1. PdSbO4 (space group P2/c): ML-r2SCAN shifted to the HSE06 gap direct optical absorption onset E_onset at 1 μm⁻¹ 1.52 eV